Neural-network predictions for possibly hypothetical materials (not calculations)

1. amorphous As16Si7Te57S20: an ML model of a learned potential volumetric mass density 4.72 g/cm^3